Q: What does ML-r2SCAN+U give for cubic La3Ga3Cr2O12 (space group Ia-3d, cubic)?
A: The gap slope with pressure is 11 meV/GPa.